# Learned estimates of DFT results for materials that may not exist (not simulated directly)

compound & space group & system & theory & remark & result \\
\hline
Mn$_4$PbS$_8$ & R$\bar{3}$m & point defect $\mathrm{V_{S}}$[0], μ_S at the S-rich limit & ML-r²SCAN+rVV10 & - & formation enthalpy 1.2 eV \\
junction between AgNbO$_3$ and LaScO$_3$ grown on Ca$_{0.5}$Pb$_{0.5}$Zr$_{0.5}$Ge$_{0.5}$O$_3$(001) & - & - & an ML model of a dielectric-dependent hybrid + spin-orbit coupling & this method failed a lab check & band offset VBM(AgNbO$_3$) − VBM(LaScO$_3$) 0.8 eV \\
Hf$_{0.67}$Lu$_{0.33}$O$_{1.83}$ glass & - & - & ML-r²SCAN+rVV10 & a learned potential made the glass & density ρ 9.4 g/cm3 \\
junction between In$_{0.5625}$Al$_{0.4375}$As$_{0.4375}$P$_{0.5625}$ and GaSb grown on ZnSe$_{0.0625}$Te$_{0.9375}$(110) & - & - & ML-HSE06 + spin-orbit coupling & this method failed a lab check & band offset CBM(GaSb) − CBM(In$_{0.5625}$Al$_{0.4375}$As$_{0.4375}$P$_{0.5625}$) 0.5 eV \\
NbB2 on diamond(110) & - & - & ML-r²SCAN & - & interface energy E$_{int}$ 4.2 J m-2 \\
Cu & - & Au as a dilute alloying solute & ML-r²SCAN & - & solution energy relative to the elemental solute 0.1 eV \\
RaBiO$_3$ & Pm$\bar{3}$m & - & ML-r²SCAN, quasi-harmonic to first order & - & average linear CTE at 300 K (r2SCAN) 15 10⁻⁶/K \\
Au$_5$PtCr$_{24}$V$_4$N$_5$ & P$\bar{6}$m2 & - & ML-GGA-PBEsol & - & intrinsic resistivity at 300 K 91 μΩ cm \\